# Output of a DFT surrogate for real and hypothetical materials (not first-principles results)

[ML-r²SCAN] non-crystalline Ta–Zn (85 at.% Ta and 15 at.% Zn) (remark: a learned potential made the glass): low-frequency dielectric constant = 18.7